Machine-learning estimates, not calculations

compound, functional, remark, work of separation (WoS) [J/m2]
cubic Nb(100)/rhombohedral TeO3(01-12) interface, ML-estimated r²SCAN+rVV10, this method failed a lab check: work of separation, 7.6
cubic TbHg(100)/hexagonal Y5Ge3(10-10) interface, ML-estimated r²SCAN+rVV10, -, 2.44